| formula | method | minimum interfacial distance [Å] |
|---|---|---|
| Pm-3m strontium manganite (100) on top of P-31m lead metaantimonate (10-12) | ML-r²SCAN+rVV10 | 1.85 |
| I-42d silver gallium sulfide (110) on top of P6_3mc aluminum nitride (0001)A | ML-r²SCAN+rVV10 | 1.88 |
| F-43m beryllium selenide (111)A on top of Fd-3m germanium(110) | ML-r²SCAN+rVV10 | 2.30 |
| Fm-3m lanthanum monoselenide (100) on top of R-3m LaCuO2(01-12) | ML-r²SCAN+rVV10 | 2.37 |
| P6_3/mmc ZrNi3(0001) on top of P3_221 silica(10-10) | ML-r²SCAN+rVV10 | 2.00 |
| F-43m gallium phosphide (110) on top of P-42_1c Pd4Se(100) | ML-r²SCAN+rVV10 | 2.26 |
| Fm-3m silver(111) on top of R-3c gallium oxide (01-12), lattice match 2 | ML-r²SCAN+rVV10 | 2.37 |
| Pnma dicobalt silicide (001) on top of P4/mmm CuAu(110) | ML-r²SCAN+rVV10 | 2.34 |
| Fm-3m palladium(110) on top of Fm-3m calcium oxide (100) | ML-r²SCAN+rVV10 | 2.20 |
| P4/mmm TiAl(101) on P-3m1 Mg3Nb6O11(10-10) | ML-r²SCAN+rVV10 | 1.88 |
| Fm-3m potassium selenide (110) on top of I4_1/amd titanium dioxide (101) | ML-r²SCAN+rVV10 | 2.49 |
| I4/m Nb5Se4(100) on P4/mmm BaNb4O6(001) | ML-r²SCAN+rVV10 | 2.27 |
| I-4 zinc aluminum telluride (100) on top of I-42d copper aluminum ditelluride (110) | ML-r²SCAN+rVV10 | 2.66 |
| Pm-3m cesium auride (110) on top of Fd-3m silicon(110), lattice match 2 | ML-r²SCAN+rVV10 | 2.41 |
| Fm-3m TiN(100) on P4/mbm RbAlF4(001) | ML-r²SCAN+rVV10 | 3.21 |
| P-4m2 HgCdTe2(001) [zincblende (100)] on top of Pa-3 copper disulfide (100) | ML-r²SCAN+rVV10 | 2.84 |
| Pm-3m cesium lead bromide (100) on top of R-3 CaMgC2O6(21-34) | ML-r²SCAN+rVV10 | 2.65 |
| Im-3m niobium(110) on top of Pm-3n V3Sn(111) | ML-r²SCAN+rVV10 | 2.58 |
| P6_3/mmc magnesium(0001) on top of Fm-3m SnF3(110) | ML-r²SCAN+rVV10 | 1.92 |
| P4_2/mnm tin dioxide (100) on top of Pnma strontium hydride (001) | ML-r²SCAN+rVV10 | 1.80 |
| Fm-3m silver(110) on top of P-3m1 tantalum hemicarbide (0001) | ML-r²SCAN+rVV10 | 2.72 |
| P63/mmc Er(0001) on F-43m AlAs(100) | ML-r²SCAN+rVV10 | 2.80 |
| P6_3/mmc tantalum disulfide (0001) on top of Pmc2_1 ScAlN2(100) [wurtzite (11-20)] | ML-r²SCAN+rVV10 | 2.43 |
| P-6m2 tantalum nitride (11-20) on top of P6_3/mmc magnesium(0001) | ML-r²SCAN+rVV10 | 2.21 |
| F-43m LiZnP(110) on Pnnm RuAs2(001) | ML-r²SCAN+rVV10 | 2.35 |
| Cm InGa3N4(010) [wurtzite (11-20)] on top of R-3m Ti8C5(01-12) | ML-r²SCAN+rVV10 | 1.90 |
| P-3m1 Ta2C(10-10) on Fm-3m LiF(100) | ML-r²SCAN+rVV10 | 2.25 |
| R32 trinickel diselenide (10-11) on top of I4/mcm strontium disulfide (100) | ML-r²SCAN+rVV10 | 2.23 |
| Fm-3m TaC(100) on Immm Li2PdO2(011) | ML-r²SCAN+rVV10 | 2.00 |
| P6_3/mmc ScAl3C3(0001) on top of C2/c niobium pentoxide (100) | ML-r²SCAN+rVV10 | 1.98 |
| Fm-3m lithium chloride (100) on top of F-43m aluminum antimonide (110) | ML-r²SCAN+rVV10 | 2.39 |
| Cmce gallium(001) on top of I-4 zinc thiogallate (100) | ML-r²SCAN+rVV10 | 2.32 |